Rough figures, taken from calculations and perturbed at random

According to approximate HSE06, a complex of substitutional La on the Hf sublattice and Ta at a Hf site in polar orthorhombic HfO2 has a binding energy for La_Hf(-1) + Ta_Hf(-2) → La_Hf–Ta_Hf(-3) of 0.17 eV.
According to approximate DFT-HSE06, vanadium (V, which isn't a vacancy) on Si's site next to interstitial C in 4H-SiC (P63mc) has a (0/−) charge transition level above the VBM of 1.63 eV.
At the approximate HSE06 level, the first-neighbour pair formed by the F-on-O substitution and Mg at a site normally held by Al in alpha-Al2O3 (R-3c) shows a fixed-charge binding energy (q = -2) of -0.22 eV.
At the approximate HSE06 level, the P_C-S_C complex in diamond shows a E_C − ε(-1/-2) of 0.25 eV.